1. Ti2NbCo (space group Cm): ML-r2SCAN shear modulus 50 GPa
2. HfGeBiOx glass (Hf:Ge:Bi = 55:28:17): ML-r²SCAN+rVV10 (remark: a learned potential made the glass) density 7.83 g/cm³